At the ML-r2SCAN meta-GGA level, AgCoY4Se8 (F-43m) shows a mean phonon frequency of 135 cm-1.
According to ML-r2SCAN meta-GGA, Zr3Zn (P4/mmm, tetragonal) has a mean phonon frequency of 135 cm-1.
According to ML-r²SCAN+U, CrFeSn3As2Cl2O10 (P-42m, tetragonal) has a mean phonon frequency of 307 cm-1.
According to ML-r2SCAN meta-GGA, Ba3TmRu2O9 (P6_3/mmc, hexagonal) has a mean phonon frequency of 295 cm-1.
At the ML-r2SCAN meta-GGA level, TiWC2 (Pmma) shows a mean phonon frequency of 434 cm-1.
At the ML-r²SCAN+rVV10 level, SrReCl6 (C2/c, monoclinic) shows a mean phonon frequency of 173 cm-1.
At the ML-r²SCAN+rVV10 level, K5Ca4TeSe3S3 (P1, triclinic) shows a mean phonon frequency of 142 cm-1.
At the ML-r²SCAN+rVV10 level, CuHg2GaTe4 (I-42m, tetragonal) shows a mean phonon frequency of 107 cm-1.
According to ML-r²SCAN+rVV10, Mn2VSe6 (C2/m, monoclinic) has a mean phonon frequency of 161 cm-1.
At the ML-r2SCAN meta-GGA level, TlLuSe2 (R-3m) shows a mean phonon frequency of 100 cm-1.
According to ML-r2SCAN meta-GGA, BaCa2O3 (I4/mmm, tetragonal) has a mean phonon frequency of 238 cm-1.
According to ML-r2SCAN meta-GGA, AgRhF6 (R-3, rhombohedral) has a mean phonon frequency of 267 cm-1.
According to ML-r2SCAN meta-GGA, NaHg2O2Br (P6_222, hexagonal) has a mean phonon frequency of 207 cm-1.
According to ML-r2SCAN meta-GGA, MgTiIrAl (F-43m, cubic) has a mean phonon frequency of 240 cm-1.
At the ML-r²SCAN+rVV10 level, SrCa4Se5 (C2/m) shows a mean phonon frequency of 146 cm-1.
At the ML-r²SCAN+rVV10 level, Tl2CdSiTe3Se (Cm, monoclinic) shows a mean phonon frequency of 112 cm-1.